crystal, space group, functional, result
Hf2W3Ru, R-3m, ML-r2SCAN meta-GGA, Drude plasma frequency 4.30 eV
CsLiGe2, Fd-3m, ML-GW (G0W0 from HSE06), estimated electronic band gap 1.50 eV
1L titanium trisulfide on a molybdenum (110) electrode, -, ML-r²SCAN+rVV10, work of separation without relaxation 5.49 J m⁻²
amorphous Si0.68Al0.26Ti0.06O1.87, -, an ML model of a learned potential, mass density ρ_m 2.31 g/cm³